Nb₂Pd₂GeP (space group No. 187) was studied in ML-r²SCAN, where its intensity reflection coefficient at 650 nm equals 53.4 %.
Rb3W10S16 (space group I4/mmm) was studied in ML-r2SCAN+rVV10, where its DOS at the Fermi level equals 0.402 per eV per atom.